rhombohedral Ba6CaHfB6O18 (#148) by ML-GW (G0W0@r²SCAN) => predicted band gap 7.5 eV
monoclinic SiPO5H (#15) by ML-hybrid DFT (HSE06) => predicted band gap 8.1 eV
Ba18Bi11O44(AsO4) (P1) by ML-hybrid DFT (HSE06) => predicted band gap 2.4 eV
orthorhombic BiSb7Ir8Se24 (#62) by ML-hybrid DFT (HSE06) => predicted band gap 1.0 eV
C28H20Cl6N4 (P-1) by ML-hybrid DFT (HSE06) => predicted band gap 2.1 eV
K2(Te2)Br (C2/m) by ML-hybrid DFT (HSE06) => predicted band gap 0.9 eV
triclinic C24H18N6 (#2) by ML-GW (G0W0@HSE06) => predicted band gap 5.1 eV
orthorhombic Ga4CdO7 (#31) by ML-hybrid DFT (HSE06) => predicted band gap 3.7 eV
Ba2PuNbO6 (C2/m) by ML-hybrid DFT (HSE06) => predicted band gap 1.7 eV
triclinic C10H11CdNO8 (#2) by ML-hybrid DFT (HSE06) => predicted band gap 4.0 eV
rhombohedral LiFrF6 (#166) by ML-hybrid DFT (HSE06) => predicted band gap 3.1 eV
PbAl2(TeO3)4 (P1) by ML-hybrid DFT (HSE06) => predicted band gap 4.3 eV
monoclinic Li2BaGeSe3S (#8) by ML-hybrid DFT (HSE06) => predicted band gap 2.5 eV
triclinic V26CaRaO36 (#2) by ML-hybrid DFT (HSE06) => predicted band gap 1.3 eV
monoclinic ZrCaO4 (#14) by ML-HSE06 with spin-orbit coupling => predicted band gap 5.1 eV
trigonal Al2Y2Ge2C (#164) by ML-hybrid DFT (HSE06) => predicted band gap 0.0 eV
cubic AlYAc2O6 (#225) by ML-hybrid DFT (HSE06) => predicted band gap 6.0 eV
monoclinic CuSbBO5 (#15) by ML-hybrid DFT (HSE06) => predicted band gap 3.7 eV
monoclinic silver gallium diselenide (#14) by ML-hybrid DFT (HSE06) => predicted band gap 1.5 eV
tetragonal Ga8ZnMg3O16 (#115) by ML-hybrid DFT (HSE06) => predicted band gap 4.7 eV
Ca2Zr7Al3Se18S4 (Cmmm) by ML-hybrid DFT (HSE06) => predicted band gap 0.0 eV
hexagonal Mg3YN3 (#194) by ML-hybrid DFT (HSE06) => predicted band gap 2.7 eV
orthorhombic AuZnRbS2 (#67) by ML-G0W0 with spin-orbit coupling => predicted band gap 3.2 eV
half-Heusler CoNbGe by ML-evGW0 => predicted band gap 1.2 eV
orthorhombic B2SnS4 (#66) by ML-hybrid DFT (HSE06) => predicted band gap 2.2 eV
La2Ni2Ge (C2/c) by ML-hybrid DFT (HSE06) => predicted band gap 0.0 eV
V2Mn2C3 (Cmcm) by ML-hybrid DFT (HSE06) => predicted band gap 0.0 eV
K2Li6HfTe6 (R-3) by ML-hybrid DFT (HSE06) => predicted band gap 2.2 eV
hexagonal Ca3LuN3 (#194) by ML-hybrid DFT (HSE06) => predicted band gap 1.9 eV
monoclinic Ti5Zr10Se3O39 (#6) by ML-hybrid DFT (HSE06) => predicted band gap 3.9 eV
Al5PCl2O9 (P-1) by ML-hybrid DFT (HSE06) => predicted band gap 6.3 eV
rhombohedral Cu2Zn5W (#166) by ML-hybrid DFT (HSE06) => predicted band gap 0.0 eV